Values estimated by a neural network (not first-principles results):

With ML-r2SCAN meta-GGA, we obtain for Mo2Be17 (space group P-31m) a reflectivity at 650 nm of 52.8 %.
Calculations on RuCoPtIn (space group P4/nmm) with ML-r²SCAN+rVV10 yield an abs((N_↑ − N_↓)/(N_↑ + N_↓)) at E_F of 10.0 %.
Calculations on Ag3As3TiSe8 (space group Pmn2_1) with ML-r²SCAN+rVV10 yield a c-axis hole effective mass of 0.95 m₀.
Calculations on Sc2V2Al (space group Immm) with ML-r2SCAN meta-GGA yield an Im(ε) at 633 nm of 21.7.
Calculations on Mg2Cu2Ag2Po3Pd3 (space group Cmmm) with ML-r2SCAN meta-GGA yield a minimum plasma frequency of 2.59 eV.
With ML-r2SCAN meta-GGA, we obtain for SrScO (space group Cmcm) a Debye temp. (from avg. phonon frequency) of 434 K.
With ML-r2SCAN meta-GGA, we obtain for TiAlRh6Ir (space group Cmmm) a density of states at the Fermi energy of 0.78 per eV per atom.
With ML-r²SCAN+rVV10, we obtain for RbKH2Br4 (space group I422) an estimated minimum direct band gap of 5.14 eV.